To the reader: each result here is what a machine-learned model estimates the named functional would give, not a calculation or measurement. Some random noise has been added.

For an interface between Nb3Ge and Si(111) containing Se occupying one Si site (remark: an idealized interface), the segregation energy (final minus initial energy as the dopant leaves the semiconductor interior for the best interface site) at the estimated DFT (r2SCAN) level of theory is -2.31 eV.
Question: For a substitutional Al atom sitting between the ScCu film and the Ge(110) surface (remark: an idealized interface), what is the segregation energy in estimated DFT (r2SCAN)? Answer: -1.0 eV.
The table lists the estimated DFT (r2SCAN) interface segregation energy (referenced to the dopant inside the semiconductor, negative if the best interface site attracts it) for one Cu atom in an interstitial position located at the Si(111)/NbCr2 boundary (remark: an idealized interface) as -1.8 eV.
In estimated DFT (r2SCAN), the segregation energy per dopant atom associated with the Cl_i defect at the Ge(100) face beneath a layer of Au (remark: an idealized interface) is about -2.0 eV.
The table lists the estimated DFT (r2SCAN) best-site segregation energy (interface minus semiconductor interior) for Be occupying one Si site in the interfacial region of Rh2Si/Si(110) (remark: an idealized interface) as about -2.10 eV.
Estimated segregation energy (minimum dopant energy over interface sites minus its energy within the semiconductor) for N at an interstitial site at the buried interface of LaB6-covered Si(111) (remark: an idealized interface) (estimated DFT (r2SCAN)): about -1.29 eV.
For Sb at a site normally held by Si in the interfacial region of YGa6 (relaxed from COD 1523759)/Si(100) (remark: an idealized interface), we find the estimated DFT (r2SCAN) dopant segregation energy to be -1.0 eV.
As for Fe at an interstitial site at the interface between YCu2 and Si(111) (remark: an idealized interface), the dopant segregation energy (best interface site relative to the semiconductor interior, negative if the interface is preferred) with estimated DFT (r2SCAN) comes out at -1.9 eV.
Estimated segregation energy (minimum dopant energy over interface sites minus its energy within the semiconductor) for the Fe_i defect at the buried interface of V3Si-covered SiGe(110) (remark: an idealized interface) (estimated DFT (r2SCAN)): -2.70 eV.
For the segregation energy (negative when the best interface site is more stable than a site inside the semiconductor) of the RhSi (FeSi type)/SiGe(110) heterointerface hosting the vanadium interstitial (remark: an idealized interface), estimated DFT (r2SCAN) yields -2.26 eV.
Within the estimated DFT (r2SCAN) approximation, the segregation energy (best interface site versus semiconductor bulk, negative values favour pile-up) for the Sb_Si substitutional defect at an interface site in the amorphous ErLaO3/Si(100) stack (remark: an idealized interface; a learned potential made the glass) takes the value about -0.27 eV.
Estimated DFT (r2SCAN) | the C-on-Si substitution at the buried interface of Yb-covered Si(100) (remark: an idealized interface) | segregation energy per atom (most stable interface position minus a position inside the semiconductor) | 0.16 eV
According to estimated DFT (r2SCAN), the interface segregation energy (lowest-energy interface site minus semiconductor bulk site) for an extra Mo atom between lattice sites at the boundary between SiGe(110) and a film of Pt3Si (remark: an idealized interface) equals -2.5 eV.
In the estimated DFT (r2SCAN) description of the B_i defect sitting between the Ni2Ge film and the Si(110) surface (remark: an idealized interface), the segregation energy (minimum dopant energy over interface sites minus its energy within the semiconductor) is about -3.3 eV.
